Within ML-r2SCAN+rVV10, S2Se3Sr10Te5 [No. 123] is found to have a hole effective mass of 0.7 m_0.
Within ML-r2SCAN, the (112) face of calcium orthogermanate [No. 63] is found to have a surface energy γ of 1.0 J m⁻².
ordered Hf0.75Ti0.25P [No. 166] was studied in ML-r2SCAN (remark: without LO-TO splitting), where its highest Γ-point phonon frequency equals 389 1/cm.
The (10-1) face of MnO56P16W7 [No. 2] (from the bulk band edges) was studied in ML-HSE06, where its ionization potential (IP) equals 7.0 eV.
The (11-20) face of As3Cr2Y [No. 193] was studied in an ML model of the study of adsorption in HSE06 (starting from r2SCAN's structures), where its Ead of S using HSE06 equals -1.5 eV.
the InxGa1−xSb (x = 0.1875)/In0.375Al0.625As0.875Sb0.125 heterojunction, pseudomorphic on InAs(001) was studied in ML-HSE06 + spin-orbit coupling (remark: this method failed a lab check), where its conduction band offset of the second layer with respect to the first layer equals -0.1 eV.
soddyite (U2SiO8·2H2O) was studied in ML-HSE06, where its predicted energy gap equals 4.1 eV.
BOsRe2 [No. 194] was studied in ML-PBEsol, where its formation enthalpy equals -0.1 eV/atom.
Within ML-r2SCAN, the rhodium silicide–F-terminated diamond (110) interface is found to have an interface energy E_int of -3.0 J m⁻².
amorphous titanium silicon oxide (Ti0.67Si0.33O2) was studied in ML-HSE06 (remark: a learned potential made the glass), where its predicted bandgap with tail states equals 4.2 eV.
Within ML-HSE06, AlDy2O6Sc [No. 14] (remark: 4f levels left out) is found to have a predicted energy gap of 6.7 eV.
crystalline AlRe deposited on hafnium oxide was studied in ML-r2SCAN (remark: a learned potential made the glass), where its unrelaxed interfacial separation energy per unit area equals 2.8 J m⁻².